Rough figures, taken from calculations and perturbed at random.

System: Hf on Al's site next to Si on Al's site in wurtzite AlN (P63mc); functional: approximate PBE0; transition level above valence band (+1/0): about 4.8 eV.
When the Ti(Hf)–v(O) pair in monoclinic HfO2 is treated with approximate DFT (r2SCAN), the transition level above valence band (+2/+1) is about 2.5 eV.
What does approximate DFT (r2SCAN) give for the transition level above valence band (0/-1) of the Mn(Ga) defect in wurtzite GaN? 1.18 eV.
The approximate DFT (r2SCAN) prediction for the transition level above valence band (0/-1) of Nb on Hf's site next to Sc on Hf's site in monoclinic HfO2 (P21/c) is about 3.1 eV.
Note that the approximate DFT (r2SCAN) transition level above valence band (+1/0) for the Al(Zr)–v(O) pair in monoclinic ZrO2 is 3.15 eV.
Our approximate hybrid DFT (HSE06) estimate of the transition level above valence band (-1/-3) for the Ga(As)–O(As) pair in zinc-blende GaAs (F-43m) (remark: the host may rearrange around Ga_As–O_As(-3); at or just beyond a band edge in HSE06) is 1.63 eV.
